Machine-learning estimates, not calculations

According to estimated DFT-HSE06, Zr on Hf's site next to interstitial Co in monoclinic HfO2 in P21/c (remark: shallow levels aren't counted) has a transition level above valence band (+1/0) of 4.05 eV.
At the ML-estimated DFT-r2SCAN level, migration of the La_Be–V_Be pair in wurtzite BeO (singly negative) shows a migration barrier of 2.59 eV.
According to surrogate DFT-HSE06, Na on Si's site next to interstitial H in α-quartz SiO2 in P3221 has a binding energy (positive if they attract) (Na_Si(-1) + H_i(+1) → Na_Si–H_i(0)) of 3.16 eV.
According to ML-predicted DFT-HSE06, a complex of a Zn substitutional on Ga and a Te substitutional on N (Zn_Ga–Te_N) in GaN has a binding energy (positive if they attract) (Te_N(+2) + Zn_Ga(0) → Te_N–Zn_Ga(+2)) of 1.63 eV.
According to ML-predicted DFT-HSE06, a complex of an interstitial Co atom and As at a substitutional site (Co_i–As_Si) in Si has a binding energy (positive if they attract) (Fermi level at the valence band's top) of -0.51 eV.
At the ML-estimated DFT-HSE06 level, Sb on Ca's site next to Te on F's site in CaF2 in Fm-3m shows a binding energy (positive if they attract) (between neutral defects) of 4.15 eV.
According to ML-DFT-HSE06, migration of the W_Ga–V_Ga pair in GaSb (singly positive) has a migration barrier of 1.86 eV.
According to estimated DFT-HSE06, a complex of a Na substitutional on Si and an I substitutional on O (Na_Si–I_O) in zircon-type HfSiO4 has a binding energy (positive if they attract) (I_O(+1) + Na_Si(0) → I_O–Na_Si(+1)) of 3.37 eV.